# ML estimates for materials that may not exist

Within ML-r²SCAN+rVV10 with HSE06 band edges, Fm-3m Au(111) on Pbcn CaNb2O6(010) (remark: this method failed a lab check) is found to have a ΦBn of 1.67 eV.

Fm-3m Pd(100) on P63/mmc BN(0001) was studied in ML-r²SCAN+rVV10 with HSE06 band edges (remark: this method failed a lab check), where its ΦBn equals 2.84 eV.

Cmcm TiSi2(010) on R-3c Al2O3(01-12), fit 4 was studied in ML-r²SCAN+rVV10 with HSE06 band edges (remark: this method failed a lab check), where its ΦBn equals 3.33 eV.

Within ML-r²SCAN+rVV10 with HSE06 band edges, cubic Co₂MnGa(110) on tetragonal HfO₂(001) (remark: this method failed a lab check) is found to have a ΦBn of 1.93 eV.

Within ML-r²SCAN+rVV10 with HSE06 band edges, hexagonal Lu(101̄1) on monoclinic B₄C(010) (remark: this method failed a lab check) is found to have a ΦBn of 2.15 eV.

Within ML-r²SCAN+rVV10 with HSE06 band edges, Fm-3m TiC(100) on P-3m1 CaMg2Sb2(0001) (remark: this method failed a lab check) is found to have a ΦBn of 1.09 eV.

Within ML-r²SCAN+rVV10 with HSE06 band edges, trigonal Ta₂C(011̄1) on trigonal SiO₂(101̄0) (remark: this method failed a lab check) is found to have a ΦBn of 3.13 eV.

Within ML-r²SCAN+rVV10 with HSE06 band edges, tetragonal YSi₂(001) on cubic ZnSe(110) (remark: this method failed a lab check) is found to have a ΦBn of 0.95 eV.

Within ML-r²SCAN+rVV10 with HSE06 band edges, cubic SmRh(110) on orthorhombic BaTiO₃(100) (remark: this method failed a lab check; 4f levels left out) is found to have a ΦBn of 0.18 eV.

cubic Au(110) on monoclinic Ga₂Se₃(010), coincidence cell 2 was studied in ML-r²SCAN+rVV10 with HSE06 band edges (remark: this method failed a lab check), where its ΦBn equals 1.06 eV.

cubic Ag(110) on orthorhombic PbZrO₃(001) was studied in ML-r²SCAN+rVV10 with HSE06 band edges (remark: this method failed a lab check), where its ΦBn equals 0.96 eV.

Within ML-r²SCAN+rVV10 with HSE06 band edges, hexagonal NbSe₂(0001) on orthorhombic GeAsSe(001) (remark: this method failed a lab check) is found to have a ΦBn of 1.67 eV.

Within ML-r²SCAN+rVV10 with HSE06 band edges, cubic Ti₃AlC(100) on monoclinic SrSiO₃(111̄) (remark: this method failed a lab check) is found to have a ΦBn of 1.31 eV.

tetragonal Zr₂Ni(110) on tetragonal BaSe₃(100) was studied in ML-r²SCAN+rVV10 with HSE06 band edges (remark: this method failed a lab check), where its ΦBn equals 0.86 eV.

tetragonal Ni₃P(100) on cubic Si(100) was studied in ML-r²SCAN+rVV10 with HSE06 band edges (remark: this method failed a lab check), where its ΦBn equals 0.62 eV.

hexagonal Ti₃Al(0001) on trigonal Pr₂O₂S(011̄1) was studied in ML-r²SCAN+rVV10 with HSE06 band edges (remark: this method failed a lab check; 4f levels left out), where its ΦBn equals 0.59 eV.